At the ML-r2SCAN level, amorphous La44Sr27Sb22Ti7 oxynitride with 31% N (remark: a learned potential made the glass) shows a form. energy of -2.37 eV per atom. At the ML-HSE06 level, the (101) surface of Al2SnS (I-42d) (from the bulk band edges) shows an ionization energy of 5.08 eV. At the ML-r²SCAN+rVV10 with HSE06 band edges level, cadmium (0001)/orthorhombic perovskite-structured lanthanum scandate (001) shows an n-type Schottky barrier of 2.39 eV. At the ML-HSE06 level, a NaCdAlSe3(010) slab (Cm) (from the bulk band edges) shows an ionization energy of 5.94 eV. At the ML-r²SCAN+rVV10 with HSE06 band edges level, the lead titanate (100) [Pm-3m]/Ba3GeO (010) [Pnma] heterojunction shows a valence band offset ΔEv (positive if lower in the substrate) of -2.65 eV. At the ML-r²SCAN+U level, MgMnAl2O6 (R3) shows a hole effective mass mp* of 5.0 m₀. At the ML-r²SCAN+rVV10 level, the ML hafnium diselenide/gold (100) interface shows an unrelaxed work of adhesion of 0.66 J/m2. At the ML-r²SCAN, quasi-harmonic to first order level, CrFeGaC (P-3m1) shows a r²SCAN orientation-averaged coefficient of linear thermal expansion at 300 K of 10.1 ppm/°C.